Estimated by a model fitted to DFT

crystal & space group & system & theory & result \\
\hline
alpha-quartz SiO2 & P3221 & interstitial Cu next to interstitial Na & ML-predicted HSE06 hybrid DFT & complex binding energy (neutral pair from neutral constituents, isolated defects minus complex) 3.96 eV \\
zinc-blende ZnTe & - & Na_i–K_i center & ML-estimated HSE06 hybrid DFT & complex binding energy (E_F at the VBM, isolated defects minus complex) -0.23 eV \\
alpha-alumina & - & Zr_Al–Ga_O center & ML-HSE06 hybrid DFT & complex binding energy (Ga_O^-1 + Zr_Al^0 → (Ga_O-Zr_Al)^-1, isolated defects minus complex) 2.04 eV \\
InGaZnO4 & P2/m & Y on Ga's site next to a vacancy of In, an ordered alloy & ML-estimated HSE06 hybrid DFT & complex binding energy (Y_Ga^0 + V_In^-2 → (Y_Ga-V_In)^-2, isolated defects minus complex) 0.39 eV \\